# Approximate values from a learned model for possibly hypothetical materials (not simulated directly)

Compound & Functional & Remark & Work of separation (WoS) [J/m2] \\
\hline
CoAl(110) on VC(110) (rock salt structure) & ML-r2SCAN+rVV10 & this method failed a lab check & 4.29 \\
Zr(0001)/TiC(110) interface & ML-r2SCAN+rVV10 & this method failed a lab check & 5.24 \\
Zn(0001) on GeO2(100) (rutile structure) & ML-r2SCAN+rVV10 & this method failed a lab check & 0.44 \\
Cu$_3$Au(111)/Ta$_2$C(01$\bar{1}$1) interface & ML-r2SCAN+rVV10 & this method failed a lab check & 3.22 \\
In(101)/Pd$_2$Si(10$\bar{1}$1) interface & ML-r2SCAN+rVV10 & this method failed a lab check & 1.91 \\
K(110) on B2O3(01−11) (trigonal boria structure) & ML-r2SCAN+rVV10 & this method failed a lab check & 0.26 \\
Al(001)/HfN(001) interface & ML-r2SCAN+rVV10 & this method failed a lab check & 2.12 \\
Fe(110)/CeO$_2$(110) interface & ML-r2SCAN+rVV10 & this method failed a lab check & 2.17 \\
Mo(110)/ZnF$_2$(100) interface & ML-r2SCAN+rVV10 & this method failed a lab check & 1.60 \\
Na(110)/Ta-terminated TaB$_2$(0001) interface & ML-r2SCAN+rVV10 & this method failed a lab check & 1.52 \\
Zn(0001)/NaTaO$_3$(120) interface & ML-r2SCAN+rVV10 & this method failed a lab check & 0.42 \\
Al(001)/SrVO$_3$(110) interface & ML-r2SCAN+rVV10 & this method failed a lab check & 1.41 \\
AgMg(110) on CoSi2(111) (fluorite structure) & ML-r2SCAN+rVV10 & this method failed a lab check & 2.43 \\
Zr(0001)/Ti-terminated CaTiO$_3$(010) interface & ML-r2SCAN+rVV10 & this method failed a lab check & 2.77 \\
Ir(111) on PdSi(111) (MnP structure) & ML-r2SCAN+rVV10 & this method failed a lab check & 3.84 \\
Sr(111)/β-gallia-type Al$_2$O$_3$(100) interface & ML-r2SCAN+rVV10 & this method failed a lab check & 0.48 \\